Estimated by a model fitted to DFT

[ML-r²SCAN+rVV10] film of BeSe(110) [F4̄3m] on PtS(101) [P4₂/mmc]: interface separation energy = 0.44 J m-2
[ML-r²SCAN+rVV10] film of RuSi(100) [P2₁3] on AuBr(001) [P4₂/ncm]: interface separation energy = 0.67 J m-2
[ML-r²SCAN+rVV10] film of Mo₅Si₃(100) [I4/mcm] on TcP₃(100) [Pnma] (remark: this method failed a lab check: work of separation): interface separation energy = 3.63 J m-2
[ML-r²SCAN+rVV10] Pt(001)/Mo-terminated Mo₂B(001) (remark: this method has passed no lab check, and failed one on pairs that react): work of interfacial separation per unit area = 6.16 J m-2
[ML-r²SCAN+rVV10] P21/m ZrTe3(001) on P6/mmm ScB2(11-20): interface separation energy = 1.15 J m-2
[ML-r²SCAN+rVV10] film of Pd(110) [Fm3̄m] on YI₃(0001) [R3̄] (remark: this method failed a lab check: work of separation): interface separation energy = 0.89 J m-2
[ML-r²SCAN+rVV10] film of NiTe₂(0001) [P3̄m1] on Ni₃B(010) [Pnma]: interface separation energy = 2.78 J m-2
[ML-r²SCAN+rVV10] Im-3m Ir3Ge7(100) on Fm-3m NaBr(110) (remark: this method failed a lab check: work of separation): interface separation energy = 0.51 J m-2
[ML-r²SCAN+rVV10] film of LaPb₃(110) [Pm3̄m] on Pt(111) [Fm3̄m]: interface separation energy = 3.04 J m-2
[ML-r²SCAN+rVV10] film of MnPd(110) [P4/mmm] on NbGe₂(101̄1) [P6₂22]: interface separation energy = 2.74 J m-2
[ML-r²SCAN+rVV10] film of TmTl(111) [Pm3̄m] on K₂O(110) [Fm3̄m] (remark: this method failed a lab check: work of separation): interface separation energy = 1.49 J m-2
[ML-r²SCAN+rVV10] P63/mmc Sr(10-11) on P-3m1 CaCd2P2(10-11) (remark: this method failed a lab check: work of separation): interface separation energy = 1.48 J m-2
[ML-r²SCAN+rVV10] film of In₂O₃(100) [Ia3̄] on BaS₃(001) [P4̄2₁m]: interface separation energy = 1.15 J m-2
[ML-r²SCAN+rVV10] Ni(111) on Ta2O5(111) (B-type pentoxide structure) (remark: this method failed a lab check: a work of adhesion's change between two substrates): work of interfacial separation per unit area = 1.22 J m-2
[ML-r²SCAN+rVV10] Sn(100) on YPO4(100) (zircon structure) (remark: this method failed a lab check: a work of adhesion's change between two substrates): work of interfacial separation per unit area = 0.47 J m-2
[ML-r²SCAN+rVV10] film of RuAs₂(010) [Pnnm] on TmNiSb(110) [F4̄3m]: interface separation energy = 1.92 J m-2
[ML-r²SCAN+rVV10] Co(0001)/OsB₂(210) (remark: this method has passed no lab check, and failed one on pairs that react): work of interfacial separation per unit area = 3.68 J m-2
[ML-r²SCAN+rVV10] film of Ca₄As₂O(001) [I4/mmm] on InAs(100) [F4̄3m]: interface separation energy = 0.93 J m-2
[ML-r²SCAN+rVV10] Tl(0001)/B-terminated NbB₂(0001) (remark: this method has passed no lab check, and failed one on pairs that react): work of interfacial separation per unit area = 1.52 J m-2
[ML-r²SCAN+rVV10] film of Cu(111) [Fm3̄m] on CuI(0001)B [P6₃mc] (remark: this method failed a lab check: work of separation): interface separation energy = 0.94 J m-2
[ML-r²SCAN+rVV10] P41212 Ti5Si4(100) on P63/mmc Hf2S(0001): interface separation energy = 3.77 J m-2
[ML-r²SCAN+rVV10] film of HfO₂(110) [Fm3̄m] on Ba₂ZrS₄(001) [I4/mmm]: interface separation energy = 0.67 J m-2
[ML-r²SCAN+rVV10] film of IrSi(010) [Pnma] on Sr₂ZnN₂(110) [I4/mmm] (remark: this method failed a lab check: work of separation): interface separation energy = 2.16 J m-2
[ML-r²SCAN+rVV10] C2/m Al2O3(100) on P2/c YTaO4(010): interface separation energy = 0.45 J m-2